# Predictions of a model fitted to DFT for known or invented materials (not first-principles results)

Os₃As₂Te₄ (P2₁/c) / ML-DFT-HSE06 / estimated electronic band gap 0.9 eV
CsSn₃P₃ (C2/m) / ML-DFT-HSE06 / estimated electronic band gap 1.3 eV
Y(SeO4)(OH) (P21/c) / ML-DFT-HSE06 / estimated electronic band gap 5.9 eV
Mg₂₄CdZn₇O₃₂ (P-43m) / ML-HSEsol / estimated electronic band gap 4.3 eV
ordered Cs₀.₅K₀.₂₅Na₀.₂₅Cl (P2/m) / ML-DFT-HSE06 / estimated electronic band gap 6.1 eV
AgInTiO4 (I-4) / ML-DFT-HSE06 / estimated electronic band gap 3.0 eV
BaTiSn₃O₉ (P-6c2) / ML-DFT-HSE06 / estimated electronic band gap 4.3 eV
Ba₂Rh₇Sn (P-4m2) / ML-DFT-HSE06 / estimated electronic band gap 0.0 eV
Mg₂InBi₂ (Ibam) / ML-DFT-HSE06 / estimated electronic band gap 0.0 eV
Cs₂IrF₄Cl₂ (C2/m) / ML-DFT-HSE06 / estimated electronic band gap 2.0 eV
Ti₈Ge₇PdF₄₈ (P2₁) / ML-DFT-HSE06 / estimated electronic band gap 3.1 eV
vanadyl phosphate (Cc) / ML-DFT-HSE06 / estimated electronic band gap 3.3 eV
CsBaSi₂NH₆F₂₂ (P1) / ML-DFT-HSE06 / estimated electronic band gap 6.9 eV
CsMo₃Se₃ (P6₃/m) / ML-DFT-HSE06 / estimated electronic band gap 0.0 eV
K₂MgSnSe₄ (I-42m) / ML-DFT-HSE06 / estimated electronic band gap 2.9 eV
K₄Na₂Hf₃Pb₉S₁₈ (Pca2₁) / ML-DFT-HSE06 / estimated electronic band gap 1.8 eV